However they are worded, all statements below give machine-learned estimates of the named method's results, not calculations or measurements. Some random noise has been added.

Property: pair binding energy (energy of the isolated neutral defects minus that of the neutral pair); system: a vacancy left by a missing Si atom with the Ta-on-Si substitution as its nearest neighbour in SiGe; surrogate HSE06 value: about 2.8 eV.
For the nearest-neighbour pair of one As atom in place of a host Si atom and substitutional Fe on the Si site in Si, we find the surrogate HSE06 binding energy (drop in energy from two distant neutral defects to one neutral pair) to be about 1.47 eV.
According to surrogate HSE06, the cumulative binding energy for a vacancy with one Al and three In on neighbouring lattice sites in Si (Fd-3m) (remark: all defects neutral) equals 6.3 eV.
Surrogate HSE06 neutral-pair binding energy (positive when the pair is more stable than its separate neutral parts) for Li on the Si sublattice and interstitial Ru on neighbouring sites in SiGe: about 2.09 eV.
This section concerns the Ti_i defect paired with an interstitial C atom at nearest-neighbour distance in Si (remark: all defects neutral), whose binding energy in surrogate HSE06 is 1.8 eV.
Entry for W at an interstitial site held at the dopant-decorated vacancy S2V in Ge: surrogate HSE06 sequential binding energy (energy with which the preformed neutral cluster holds one further neutral interstitial) = about 2.7 eV.
The entry for a defect pair in silicon with Ba substituting for Si next to a substitutional F atom records the surrogate HSE06 neutral complex binding energy as 4.11 eV.
Result for the defect in silicon made by adding one Cu atom in an interstitial position to the dopant-decorated vacancy BiV, surrogate HSE06 level, neutral-interstitial binding energy: about 2.9 eV.
Using surrogate HSE06, we find that the overall cluster binding energy (all species neutral, positive when more stable than the fully separated parts) for the Ga2Se2V cluster in Ge (Fd-3m) is 5.73 eV.
If you need the stepwise interstitial binding energy for interstitial H held at a single B4V defect in Si (Fd-3m) (remark: all defects neutral), surrogate HSE06 gives 2.9 eV.
We report the surrogate HSE06 interstitial detachment energy (cost of moving the added interstitial far from the cluster, all species neutral) for the Pd_i defect bound to a single Al2V defect in germanium as 3.2 eV.
This section concerns an interstitial Ta atom adjacent to the Sr_Ge substitutional defect in germanium, whose binding energy (neutral pair relative to its separate neutral parts, positive if bound) in surrogate HSE06 is 2.7 eV.
For Cr on the Si sublattice paired with the Ru_i defect at nearest-neighbour distance in SiGe (F-43m), we find the surrogate HSE06 binding energy (drop in energy from two distant neutral defects to one neutral pair) to be 2.3 eV.
For the interstitial binding energy (relative to the existing neutral cluster and a distant neutral interstitial, positive if bound) of a single Cr interstitial trapped by a vacant site bordered by three Al in substitutional positions in Ge, surrogate HSE06 yields 2.38 eV.
The surrogate HSE06 functional places the pair stabilization energy (energy saved by combining two neutral defects into a neutral complex) for Li on the Si sublattice with vanadium at an interstitial site as its nearest neighbour in SiGe at about 2.49 eV.
Q: What is the surrogate HSE06 pair binding energy (neutral charge states, negative if unbound) for SiGe, ordered as zinc blende (the real alloy is random) with Ta substituting for Ge sitting right next to B substituting for Ge? A: 0.7 eV.
We consider the nearest-neighbour pair of an interstitial Al atom and substitutional Y in silicon (remark: all defects neutral), for which the surrogate HSE06 defect-defect binding energy is 2.7 eV.
